NaCa4CoF12 [I41md], (100) surface | an ML model of the study of adsorption in HSE06 (starting from r²SCAN's structures) | adsorption energy of Cl by HSE06 0.80 eV
orthorhombic InBiO₃ [Pnma, no. 62], Cr_{In} center | ML-r²SCAN with HSE06 band edges (remark: further charges may be stable) | transition level above valence band (+1/0) 1.28 eV
α-In₂Se₃ monolayer (octahedral In down) supported on Cu(110) | ML-r²SCAN+rVV10 with HSE06 band edges (remark: this method failed a lab check) | electron barrier -0.49 eV
tetragonal ZnIn₂SiN₄ [I4̄, no. 82], V_{In} center, optimal growth conditions for forming the defect | ML-r²SCAN with HSE06 band edges (remark: further charges may be stable) | formation energy with Fermi level in mid gap 5.76 eV